Estimated by a model fitted to DFT

Within ML-r2SCAN+rVV10, tetragonal Hf2Si (101) on top of cubic SrS (100) (remark: this method failed a lab check: work of separation) is found to have an interfacial work of separation of 1.26 J/m2.
Within ML-r2SCAN+rVV10, α2-Ti3Al (10-10) on top of cubic RbCaF3 (100) (remark: this method failed a lab check: work of separation) is found to have an interfacial work of separation of 1.36 J/m2.
P63/mmc Mg(10-10) on I4/mmm MoSi2(001) was studied in ML-r2SCAN+rVV10, where its interfacial work of separation equals 2.13 J/m2.
Within ML-r2SCAN+rVV10, P4/nmm CaHBr(001) on Pnma BaCO3(101) is found to have an interfacial work of separation of 0.21 J/m2.
foordite SnNb2O6 (100) on top of tetragonal Sr4P2O (101) was studied in ML-r2SCAN+rVV10, where its interfacial work of separation equals 1.24 J/m2.
tetragonal W2B (001) on top of hexagonal Tc (0001) was studied in ML-r2SCAN+rVV10, where its interfacial work of separation equals 5.87 J/m2.
Pm-3m ThRh3(100) on Pa-3 RuS2(100) was studied in ML-r2SCAN+rVV10 (remark: this method failed a lab check: work of separation), where its interfacial work of separation equals 3.06 J/m2.
Within ML-r2SCAN+rVV10, MoSi2-type OsAl2 (001) on top of tetragonal InGaSb2 (100) [zincblende (110)] is found to have an interfacial work of separation of 1.35 J/m2.